Approximate values from a learned model for known or invented materials (not calculations)

[ML-r2SCAN] Ti3GeN (Pm-3m): crystal binding energy relative to isolated atoms = 5.56 eV/atom
[ML-r2SCAN] PdRu2 (Pnma, No. 62): crystal binding energy relative to isolated atoms = 5.47 eV/atom